According to ML-r2SCAN+rVV10, amorphous Ga$_{0.52}$Al$_{0.2}$In$_{0.16}$Hf$_{0.12}$O$_{1.56}$ (remark: a learned potential made the glass) has a bond length (mean) of 1.96 angstrom.

According to ML-r2SCAN+rVV10, amorphous Y61P39 oxynitride with 50% N (remark: a learned potential made the glass) has a bond length (mean) of 2.15 angstrom.

According to ML-r2SCAN+rVV10, amorphous Ag$_{0.02}$Si$_{0.09}$Sb$_{0.19}$Se$_{0.7}$ (remark: a learned potential made the glass) has a bond length (mean) of 2.51 angstrom.

According to ML-r2SCAN+rVV10, amorphous La65Lu28Hf7 oxide (remark: a learned potential made the glass) has a bond length (mean) of 2.38 angstrom.

According to ML-r2SCAN, amorphous Ti$_{0.55}$Bi$_{0.11}$B$_{0.34}$ (remark: a learned potential made the glass) has a bond length (mean) of 2.65 angstrom.

According to ML-r2SCAN+rVV10, amorphous Bi$_{0.43}$P$_{0.3}$Al$_{0.27}$O$_{1.8}$ (remark: a learned potential made the glass) has a bond length (mean) of 1.99 angstrom.

According to ML-r2SCAN, amorphous Fe$_{0.79}$Mg$_{0.11}$Co$_{0.1}$ (remark: a learned potential made the glass) has a bond length (mean) of 2.62 angstrom.

According to ML-r2SCAN+rVV10, amorphous B$_{0.48}$Si$_{0.32}$Zn$_{0.1}$Al$_{0.1}$O$_{1.61}$ (remark: a learned potential made the glass) has a bond length (mean) of 1.57 angstrom.

According to ML-r2SCAN, amorphous La$_{0.65}$Si$_{0.35}$ (remark: a learned potential made the glass) has a bond length (mean) of 3.31 angstrom.

At the ML-r2SCAN+rVV10 level, a-SiLaAlBOx (Si:La:Al:B = 79:11:8:2) (remark: a learned potential made the glass) shows a bond length (mean) of 1.77 angstrom.

At the ML-r2SCAN+rVV10 level, amorphous Zr$_{0.7}$Ba$_{0.23}$Te$_{0.07}$O$_{1.77}$ (remark: a learned potential made the glass) shows a bond length (mean) of 2.31 angstrom.

According to ML-r2SCAN+rVV10, amorphous As48Zn37Sn15 oxide (remark: a learned potential made the glass) has a bond length (mean) of 1.92 angstrom.

According to ML-r2SCAN+rVV10, amorphous Pb$_{0.55}$Sc$_{0.23}$La$_{0.22}$O$_{1.23}$ (remark: a learned potential made the glass) has a bond length (mean) of 2.29 angstrom.

According to ML-r2SCAN+rVV10, amorphous Si$_{0.44}$P$_{0.28}$Nb$_{0.28}$O$_{2.28}$ (remark: a learned potential made the glass) has a bond length (mean) of 1.72 angstrom.

According to ML-r2SCAN+rVV10, amorphous Ga$_{0.19}$As$_{0.06}$Te$_{0.75}$ (remark: a learned potential made the glass) has a bond length (mean) of 2.71 angstrom.

According to ML-r2SCAN+rVV10, amorphous Ge$_{0.61}$Si$_{0.39}$ (density 2.324 g/cm³) (remark: a learned potential made the glass) has a bond length (mean) of 2.37 angstrom.

According to ML-r2SCAN+rVV10, amorphous Hf$_{0.6}$Si$_{0.19}$Mg$_{0.14}$Al$_{0.07}$O$_{1.82}$ (remark: a learned potential made the glass) has a bond length (mean) of 2.01 angstrom.

According to ML-r2SCAN+rVV10, amorphous Mo$_{0.07}$Ge$_{0.22}$Se$_{0.51}$S$_{0.2}$ (remark: a learned potential made the glass) has a bond length (mean) of 2.35 angstrom.

According to ML-r2SCAN, amorphous Fe$_{0.81}$Y$_{0.11}$B$_{0.08}$ (remark: a learned potential made the glass) has a bond length (mean) of 2.65 angstrom.

At the ML-r2SCAN+rVV10 level, amorphous Zn45Sn31Si24 oxide (remark: a learned potential made the glass) shows a bond length (mean) of 1.94 angstrom.

According to ML-r2SCAN, amorphous Co$_{0.72}$Si$_{0.12}$B$_{0.16}$ (remark: a learned potential made the glass) has a bond length (mean) of 2.42 angstrom.

At the ML-r2SCAN+rVV10 level, amorphous Te$_{0.68}$La$_{0.17}$Si$_{0.15}$O$_{1.92}$ (remark: a learned potential made the glass) shows a bond length (mean) of 2.08 angstrom.

According to ML-r2SCAN+rVV10, amorphous Si$_{0.47}$Ta$_{0.26}$Mg$_{0.14}$P$_{0.13}$O$_{2.06}$ (remark: a learned potential made the glass) has a bond length (mean) of 1.78 angstrom.

At the ML-r2SCAN+rVV10 level, amorphous Bi$_{0.51}$Nb$_{0.49}$O$_{1.99}$ (remark: a learned potential made the glass) shows a bond length (mean) of 2.15 angstrom.

At the ML-r2SCAN+rVV10 level, amorphous Ge7Te86Se7 (remark: a learned potential made the glass) shows a bond length (mean) of 2.77 angstrom.

At the ML-r2SCAN+rVV10 level, amorphous Ti$_{0.11}$Sb$_{0.24}$Te$_{0.35}$S$_{0.3}$ (remark: a learned potential made the glass) shows a bond length (mean) of 2.64 angstrom.

According to ML-r2SCAN+rVV10, amorphous zirconium lanthanum oxynitride (La/(Zr+La) = 0.26, N/(N+O) = 0.34) (remark: a learned potential made the glass) has a bond length (mean) of 2.25 angstrom.

At the ML-r2SCAN+rVV10 level, amorphous Sb$_{0.36}$Te$_{0.13}$Se$_{0.51}$ (remark: a learned potential made the glass) shows a bond length (mean) of 2.69 angstrom.

According to ML-r2SCAN+rVV10, amorphous Ti58Si42 oxide (remark: a learned potential made the glass) has a bond length (mean) of 1.79 angstrom.

According to ML-r2SCAN+rVV10, amorphous Ge29Si9Te50S12 (remark: a learned potential made the glass) has a bond length (mean) of 2.56 angstrom.

According to ML-r2SCAN+rVV10, amorphous Ti$_{0.3}$Sb$_{0.15}$Se$_{0.25}$S$_{0.3}$ (remark: a learned potential made the glass) has a bond length (mean) of 2.49 angstrom.

According to ML-r2SCAN, amorphous Ni$_{0.49}$Co$_{0.3}$B$_{0.21}$ (remark: a learned potential made the glass) has a bond length (mean) of 2.38 angstrom.